Estimates from a network trained on simulations for possibly hypothetical materials

Calculations on the aluminum–gallium anti-site defect pair in trigonal ordered RbGa0.5Al0.5O2 (space group P-3m1) (charge: 0) with ML-DFT (r2SCAN) yield an energy to exchange two nearby atoms of -0.13 eV. Calculations on the Immm Ti3B4(001)/P63/mmc Ru(10-10) interface with ML-r2SCAN+rVV10 (remark: this method failed a lab check) yield a work of separation of 4.68 J/m². With ML-DFT (r2SCAN), we obtain for hexagonal LuNb3O6 (space group P6322) a hole mass of 0.63 m_e. With ML-r2SCAN with HSE06's shift, we obtain for a-Hf0.41Y0.33Bi0.26O1.705 (remark: a learned potential made the glass; this method failed a lab check) an estimated Tauc gap of 3.85 eV. With ML-DFT (r2SCAN), we obtain for Na-doped Mo at 600 K a free energy of segregation to grain boundaries of -1.15 eV. Calculations on hexagonal Hf2F7 (space group P63/mmc) with ML-hybrid DFT (HSE06) yield an electronic permittivity of 2.78. With ML-HSE06 + SOC, we obtain for In0.9375Al0.0625P/In0.25Al0.75P0.625Sb0.375 on InP(110) (remark: this method failed a lab check) an electron barrier from the first layer into the second of 0.46 eV. With ML-RPBE, we obtain for the tetragonal LaThIn2Ge2Rh4(103) surface (space group I4/mmm) an adsorption energy of H by RPBE of -0.30 eV. Calculations on Ca6Y5InSn9Rh3 (space group P63mc) with ML-DFT (r2SCAN) yield an energy of formation of -0.84 eV per atom. With ML-DFT (r2SCAN), we obtain for the monoclinic Sc2SiO5(10-1) surface (space group C2/c) an ionization potential of 7.56 eV. Calculations on YTaO4(010) (M′-fergusonite structure) with a Tl(0001) overlayer with ML-r2SCAN+rVV10 (remark: this method failed a lab check) yield a work of separation of 0.38 J/m². With ML-DFT (r2SCAN), we obtain for RbLaSnF6 (space group Pm-3m) an estimated band gap of 4.22 eV.